Machine-learning estimates, not calculations

monoclinic ZrO2 (P21/c), I on O's site next to a vacancy of Zr | ML-hybrid DFT (HSE06) | complex binding energy for I(O)⁺ + Va(Zr)²⁻ ⇌ (I(O)–Va(Zr))⁻ (energy cost of separating the pair) 4.18 eV
wurtzite ZnO (P63mc), vacancy of Zn next to interstitial Ni | ML-predicted hybrid DFT (HSE06) | complex binding energy for E_F at the CBM (energy cost of separating the pair) 2.56 eV
zinc-blende Si₀.₅Ge₀.₅, substitutional C on the Si site next to substitutional Ga on the Si site, an ordered alloy | ML-hybrid DFT (HSE06) | complex binding energy for neutral defects (energy cost of separating the pair) 0.09 eV
fluorite calcium fluoride, substitutional B on the Ca site next to substitutional Ta on the Ca site | ML-predicted hybrid DFT (HSE06) | complex binding energy for B(Ca)⁻ + Ta(Ca)²⁻ ⇌ (B(Ca)–Ta(Ca))³⁻ (energy cost of separating the pair) 1.2 eV
rutile tin dioxide (P4₂/mnm), substitutional Si on the Sn site next to a K interstitial defect | estimated hybrid DFT (HSE06) | complex binding energy for E_F at midgap (energy cost of separating the pair) 0.38 eV
gallium nitride, substitutional W on the Ga site next to a vacant N site | ML-estimated hybrid DFT (HSE06) | complex binding energy for W(Ga)⁰ + Va(N)⁺ ⇌ (W(Ga)–Va(N))⁺ (energy cost of separating the pair) 1.51 eV
monoclinic hafnium oxide (P2₁/c), substitutional Al on the Hf site next to substitutional B on the Hf site | ML-hybrid DFT (HSE06) | complex binding energy for Al(Hf)⁰ + B(Hf)⁰ ⇌ (Al(Hf)–B(Hf))⁰ (energy cost of separating the pair) 1.5 eV
θ-Al2O3 (C2/m), Ag on Al's site next to interstitial N | ML-hybrid DFT (HSE06) | complex binding energy for E_F at the CBM (energy cost of separating the pair) -0.91 eV
monoclinic IGZO (P2/m), substitutional Na on the Ga site next to substitutional Nb on the In site, an ordered alloy | ML-estimated hybrid DFT (HSE06) | complex binding energy for neutral defects (energy cost of separating the pair) 5.64 eV
tetragonal hafnium silicate (I4₁/amd), substitutional Lu on the Si site next to a N interstitial defect | estimated hybrid DFT (HSE06) | complex binding energy for Lu(Si)⁻ + Nᵢ²⁺ ⇌ (Lu(Si)–Nᵢ)⁺ (energy cost of separating the pair) 1.55 eV
zinc-blende AlAs (F-43m), O on As's site next to Sr on Al's site | ML-hybrid DFT (HSE06) | complex binding energy for O(As)⁰ + Sr(Al)⁻ ⇌ (O(As)–Sr(Al))⁻ (energy cost of separating the pair) 1.49 eV
aluminum nitride, substitutional Mg on the Al site next to substitutional Se on the N site | estimated hybrid DFT (HSE06) | complex binding energy for E_F at the VBM (energy cost of separating the pair) 1.84 eV
2H-molybdenum disulfide (P6₃/mmc), vacant S site next to a native Mo interstitial | ML-hybrid DFT (HSE06) | complex binding energy for Va(S)⁻ + Moᵢ²⁺ ⇌ (Va(S)–Moᵢ)⁺ (energy cost of separating the pair) 2.38 eV
germanium, Bi substitutional next to an O interstitial defect | estimated hybrid DFT (HSE06) | complex binding energy for Bi(Ge)⁺ + Oᵢ⁰ ⇌ (Bi(Ge)–Oᵢ)⁺ (energy cost of separating the pair) 0.01 eV
3C-SiC (F-43m), B on C's site next to Pd on C's site | estimated hybrid DFT (HSE06) | complex binding energy for E_F at midgap (energy cost of separating the pair) 0.95 eV
silicon, Be interstitial defect next to a native Si interstitial | surrogate hybrid DFT (HSE06) | complex binding energy for Beᵢ⁰ + Siᵢ⁰ ⇌ (Beᵢ–Siᵢ)⁰ (energy cost of separating the pair) 2.11 eV